ML estimates for real and hypothetical materials (not first-principles results).

Calculations on Au(001) deposited on C-terminated W$_{2}$C(110) with ML-r2SCAN+rVV10 yield an interface distance d$_{int}$ of 1.95 Å. With ML-r2SCAN+rVV10, we obtain for Ni(111) on BiOCl(001) (matlockite structure) an interface distance d$_{int}$ of 2.36 Å. With ML-r2SCAN+rVV10, we obtain for Ni(001) deposited on S-terminated Ti$_{2}$SC(0001) an interface distance d$_{int}$ of 1.82 Å. With ML-r2SCAN+rVV10, we obtain for Cu(001) deposited on ZrSi$_{2}$(111) an interface distance d$_{int}$ of 1.46 Å. Calculations on W(110) deposited on PdCoO$_{2}$(01$\bar{1}$2) with ML-r2SCAN+rVV10 yield an interface distance d$_{int}$ of 1.71 Å. With ML-r2SCAN+rVV10, we obtain for Cu3Au(111) on IrSi(010) (MnP structure) an interface distance d$_{int}$ of 1.93 Å. With ML-r2SCAN+rVV10, we obtain for Mg(0001) on ZnF2(100) (rutile structure) an interface distance d$_{int}$ of 1.24 Å. Calculations on TiN(001) on BeAl2O4(100) (olivine structure) with ML-r2SCAN+rVV10 yield an interface distance d$_{int}$ of 2.03 Å. With ML-r2SCAN+rVV10, we obtain for Na(110) deposited on LaOCl(001) an interface distance d$_{int}$ of 2.76 Å. With ML-r2SCAN+rVV10, we obtain for Ni(111) on Li3PO4(110) (lithiophosphate structure) an interface distance d$_{int}$ of 2.23 Å. With ML-r2SCAN+rVV10, we obtain for NiAl(110) deposited on BaO(110) an interface distance d$_{int}$ of 2.30 Å. With ML-r2SCAN+rVV10, we obtain for Ni(111) deposited on TaC(110) an interface distance d$_{int}$ of 1.88 Å. With ML-r2SCAN+rVV10, we obtain for CoAl(110) deposited on Mo$_{2}$N(101) an interface distance d$_{int}$ of 1.62 Å. Calculations on Zr(0001) deposited on tetragonal zirconia-type ZrO$_{2}$(001) with ML-r2SCAN+rVV10 yield an interface distance d$_{int}$ of 1.31 Å. With ML-r2SCAN+rVV10, we obtain for Sn(100) deposited on β-gallia-type Ga$_{2}$O$_{3}$(100) an interface distance d$_{int}$ of 3.07 Å. Calculations on Ni(111) deposited on B$_{2}$O$_{3}$(01$\bar{1}$1) with ML-r2SCAN+rVV10 yield an interface distance d$_{int}$ of 2.01 Å.